Rough figures, taken from calculations and perturbed at random

## monoclinic ZrO2, F_O substitution beside chlorine replacing an oxygen atom
approximate HSE06 results
(0/-2) level measured from the valence band maximum: 4.46 eV

## α-Al2O3, vacancy on the Al site beside Ca substituting for Al
approximate HSE06 results
remark: Ca_Al–v_Al(+3) can rearrange into a lower defect; the host may rearrange around Ca_Al–v_Al(+3); Ca_Al–v_Al(+2) can rearrange into a lower defect; the host may rearrange around Ca_Al–v_Al(+2); Ca_Al–v_Al can rearrange into a lower defect
thermodynamic charge transition level (+3/+2) from the valence band: 0.3 eV

## InGaZnO4 [P2/m], Li in place of one Zn atom paired with a vacancy on the Zn site, an ordered alloy
approximate HSE06 results
ε(-2/-3) referenced to the valence band edge: 1.93 eV

## 4H-SiC, substitutional fluorine on the carbon sublattice beside carbon replacing a silicon atom
approximate HSE06 results
location of ε(0/-1) above the valence band edge: 2.42 eV

## o-HfO2 [Pca21], N-on-O substitution immediately neighbouring a vacancy on the O sublattice
approximate HSE06 results
remark: a level of N_O–v_O may be missing
position of the 0/-1 level above the VBM: 4.4 eV

## bulk 2H-WSe2, O on Se's site next to Re on W's site
approximate HSE06 results
+1/0 ionization level above the VBM: 1.15 eV

## wurtzite AlN, complex of S at a N site and a V_N vacancy
approximate HSE06 results
+1/0 thermodynamic level (from VBM): 4.28 eV

## diamond cubic Si [Fd-3m], P on the Si sublattice immediately neighbouring the Au_Si substitutional defect
approximate HSE06 results
remark: at or just beyond a band edge in HSE06
ε(+2/+1) above the valence band maximum: 0.23 eV

## cubic BN, V_N defect as a nearest neighbour of the Mg_B substitutional defect
approximate HSE06 results
thermodynamic -1/-2 level above the valence band: 6.17 eV

## hexagonal La2O3, Hf on the La site next to a Si atom occupying a La site
approximate HSE06 results
remark: the host may rearrange around Hf_La–Si_La(+4); the host may rearrange around Hf_La–Si_La(+5)
+5/+4 thermodynamic level (from VBM): 0.06 eV

## Hf0.5Zr0.5O2 in hafnia's polar orthorhombic form, with Hf and Zr in alternate (001) planes, first-neighbour pair formed by a vacant O site and the V_O defect
approximate HSE06 results
energy of the +2/+1 transition above the valence band top: 3.94 eV

## wurtzite GaN, aluminum atom occupying a gallium site paired with a nitrogen atom at an interstitial site
approximate HSE06 results
thermodynamic 0/-1 level above the valence band: 2.15 eV